These calculated values have been blurred a little, so none is exact

compound; space group; system; functional; result
BeO; P63mc; Cu migration by the interstitial mechanism, wurtzite, charge 0, unpaired electrons: 1; approximate r²SCAN; E_mig within the (0 0 1) plane 0.73 eV
hexagonal SiC; P63mc, hexagonal; C-vacancy-assisted migration of C-site B, 4H, q = -1; approximate HSE06; E_mig within the (0 0 1) plane 4.08 eV
cubic Sc2O3; Ia-3, cubic; O-vacancy-assisted migration of O-site C, bixbyite, q = 0; approximate HSE06; migration barrier for 3D percolation 2.32 eV
cubic GaSb; F-43m, cubic; interstitial Ca (Ca_i) diffusion, zinc-blende, q = +2; approximate r²SCAN; migration barrier for 3D percolation 1.54 eV
orthorhombic Si2N2O; Cmc21, orthorhombic; interstitial Sn (Sn_i) diffusion, orthorhombic, q = +2; approximate r²SCAN; [0 0 1] migration barrier 0.89 eV
rhombohedral LaAlO3; R-3c, rhombohedral; O-vacancy-assisted migration of O-site N, rhombohedral, q = +1; approximate HSE06; migration barrier for 3D percolation 1.61 eV
cubic C; Fd-3m, cubic; interstitial Cl (Cl_i) diffusion, diamond-cubic, q = +1; approximate r²SCAN; migration barrier for 3D percolation 1.05 eV
TiO2; I41/amd; Al migration by the interstitial mechanism, anatase, charge +3; approximate r²SCAN; migration barrier for 3D percolation 1.27 eV